Machine-learning estimates, not calculations

## zinc-blende CdTe, Re_Cd–V_Cd pair in the -3 charge state
ML-predicted HSE06 results
migration barrier: 1.67 eV

## Al2O3, mobile interstitial Y, q = +3, θ-phase
estimated r2SCAN results
hopping barrier for long-range diffusion: 1.38 eV

## HfSiO4 (space group I41/amd), Mo interstitial, q = +3, zircon-type
ML-predicted r2SCAN results
migration barrier: 1.26 eV

## WS2 (space group P63/mmc), interstitial phosphorus diffusion, bulk 2H, charge +1
surrogate r2SCAN results
diffusion barrier: 1.17 eV

## InGaAs2 (space group P-4m2), Co migration by the interstitial mechanism, ordered zinc-blende, charge 0
ML-estimated r2SCAN results
rate-limiting migration barrier: 0.29 eV

## ZnSe (space group F-43m), Br migration by the interstitial mechanism, zinc-blende, charge -1
ML-estimated r2SCAN results
migration barrier: 0.82 eV

## silicon, Pt_i^+1
estimated r2SCAN results
migration enthalpy: 0.36 eV

## CaF2 (space group Fm-3m), B(Ca) diffusing via V(Ca) in charge state -1, fluorite-type
ML-estimated r2SCAN results
rate-limiting migration barrier: 1.38 eV

## β-Si3N4, As interstitial [0]
ML-estimated r2SCAN results
migration barrier: 0.26 eV

## ZnO (space group P63mc), interstitial F diffusion, wurtzite, charge +1
estimated r2SCAN results
migration energy: 1.37 eV

## InGaZnO4, interstitial I atoms [-1], ordered crystalline
surrogate r2SCAN results
migration barrier: 0.9 eV

## InP (space group F-43m), N migration by the interstitial mechanism, zinc-blende, charge -1
ML-r2SCAN results
migration barrier: 1.52 eV

## TiC (space group Fm-3m), fluorine hopping via vacancies, rock-salt, on Ti's site, paired with a vacancy of Ti
ML-r2SCAN results
migration barrier: 4.6 eV

## SiC (space group P63mc), Ni_Si–V_Si complex in the +2 charge state, 4H
ML-r2SCAN results
migration barrier: 5.2 eV

## ZrSiO4 (space group I41/amd), interstitially diffusing Pt in charge state 0, zircon-type
ML-r2SCAN results
energy barrier for diffusion (excluding formation): 0.58 eV

## BeO, Bi(i) in charge state +3, wurtzite
ML-estimated HSE06 results
migration energy: 2.14 eV

## GaN, S_i [-2], wurtzite
estimated r2SCAN results
migration barrier: 1.34 eV

## TaN (space group P-6m2), N-site Al with an adjacent N vacancy, WC-type
ML-r2SCAN results
migration barrier: 5.18 eV

## rutile TiO2, interstitial Cu atoms, q = +3
ML-HSE06 results
long-range migration barrier: 0.5 eV

## zinc-blende AlAs, +2 state of mobile interstitial Zn
ML-predicted r2SCAN results
migration barrier: 0.56 eV

## Y2O3 (space group Ia-3), W migration by the interstitial mechanism, bixbyite, charge +4
ML-r2SCAN results
migration barrier: 2.14 eV

## ZrN, vacancy-assisted Pd on N sites (with V_N), rock-salt
ML-r2SCAN results
kinetic barrier to long-range diffusion: 3.68 eV

## SnO (space group P4/nmm), mobile interstitial As [+3], tetragonal
ML-r2SCAN results
migration barrier: 0.98 eV

## Cu2O (space group Pn-3m), Au migration by the interstitial mechanism, cuprite, charge +1
estimated HSE06 results
energy barrier for diffusion (excluding formation): 0.6 eV